* K4Nb2Zn2S9 (Pnma): ML-DFT-HSE06 predicted band-gap energy 3.14 eV
* LiAlCdGa7Bi7Te24 (P4_2/n): ML-DFT-HSE06 predicted band-gap energy 1.32 eV
* NiS2O7 (P2_1/c): ML-DFT-HSE06 predicted band-gap energy 5.71 eV
* ZnAlPTe (Pca2_1): ML-HSEsol predicted band-gap energy 2.53 eV
* RbDyO2 (I-42d): ML-PBE0 (remark: 4f levels left out) predicted band-gap energy 5.11 eV
* Ca2Tb2MoRu3Pt12 (I4/mmm): ML-DFT-HSE06 (remark: 4f levels left out) predicted band-gap energy 0.00 eV
* La23ScO32Cl8 (P4mm): ML-DFT-HSE06 predicted band-gap energy 4.51 eV
* Y3Be2AlTe8 (I4_1/amd): ML-DFT-HSE06 predicted band-gap energy 0.85 eV
* Ba3Ti9Cr7Cu7S35 (P4mm): ML-DFT-HSE06 predicted band-gap energy 0.16 eV
* HgHf2H11 (Ibam): ML-DFT-HSE06 predicted band-gap energy 0.00 eV
* BaSm2S4 (Pnma): ML-DFT-HSE06 (remark: 4f levels left out) predicted band-gap energy 2.56 eV
* K2MgZnF6 (P4/mmm): ML-DD-r2SCANH with spin-orbit coupling predicted band-gap energy 10.99 eV